Estimates, from a fitted model

For each compound: ML-estimated band gap [eV]; ML-estimated shear modulus [GPa]
Cs₂SnFeBr₆: 2.04 8
TiRu₂O₆ (C2/c, monoclinic): 0.41 90
Lu₆O₇: 1.06 78
PbTe₀.₅Se₀.₃₅S₀.₁₃₅O₀.₀₁₅: 0.34 24
S0.9Se0.1: 2.42 6.5
Lu₂In₂GaAs₅: 0.85 32
Mo1.43W0.57Se4: 1.55 35
In5FeH2O10 (C2): 2.66 58